| Crystal | Space group | Theory | Result |
|---|---|---|---|
| ordered Cs₀.₅Li₀.₅F | C2/c, monoclinic | ML-r²SCAN | estimated least direct gap 7.34 eV |
| Pnma Sn2S3(001) on Fm-3m Mg2Si(110) | - | ML-r²SCAN+rVV10 with HSE06 band edges | conduction offset (film less substrate) 0.14 eV |